Wherever a method is named below, the value is a machine-learned estimate of what it would give, not a calculation or measurement. Some random noise has been added.

Here the defect-pair binding energy (all species neutral, positive for attraction) for La on the Ga sublattice and one N atom in an interstitial position on neighbouring sites in GaSb (F-43m) is given by estimated HSE06 as 2.08 eV.
The value we adopt for the estimated r2SCAN interface segregation energy (referenced to the dopant inside the semiconductor, negative if the best interface site attracts it) of an interface between YIn and Si(111) containing a single Te atom replacing Si (remark: an idealized interface) is -3.0 eV.
Next is Ta at an interstitial site trapped at the V_O defect in bixbyite Sc2O3, where estimated HSE06 puts the defect binding energy (pair and separate parts all uncharged, positive means bound) at 1.0 eV.
For an interface holding a sheet density of 1.0e15 N atoms per cm² between Ni(001) and Ga2O3(010) (β-gallia structure) (remark: not checked against measurements), estimated r2SCAN gives the interfacial work of separation as about 0.4 J/m2.
With the estimated HSE06 functional, the total complex binding energy (summed formation energies of the neutral constituents minus that of the neutral cluster) for the C2SnV cluster in silicon works out to 2.1 eV.
Evaluating the binding energy for Zn at an interstitial site and the B_i defect in adjacent positions in the silicon lattice (remark: all defects neutral) with estimated HSE06 gives about 1.6 eV.
With exchange and correlation described by estimated HSE06, the pair binding energy (energy of the isolated neutral defects minus that of the neutral pair) for the nearest-neighbour pair of the Ru-on-Si substitution and substitutional Pd on the Ge site in SiGe, ordered as zinc blende (the real alloy is random) is 0.1 eV.
The relaxed separation energy per unit area for the Au(111)-on-RuO2(100) (rutile structure) interface carrying 3.1e14 atoms/cm² of Cr (remark: not checked against measurements), according to estimated r2SCAN, is 0.58 J/m².
Using estimated HSE06, we find that the binding energy (drop in energy from two distant neutral defects to one neutral pair) for the nearest-neighbour configuration of the Ba-on-W substitution and substitutional Fe on the W site in monolayer WSe2 is 1.2 eV.
If estimated r2SCAN is used for W(110)/Hf-ended aluminium diboride-type HfB2(0001) with N at an areal density of 7.1 nm^-2 between film and substrate (remark: not checked against measurements), the resulting work of adhesion (energy per area to part the interface into relaxed surfaces, leaving the impurity where the energy is lower) is 4.28 J/m².
Here the pair binding energy (energy of the isolated neutral defects minus that of the neutral pair) for the Sb-on-Ge substitution adjacent to Mg at a site normally held by Ge in SiGe, ordered as zinc blende (the real alloy is random) is given by estimated HSE06 as 1.9 eV.
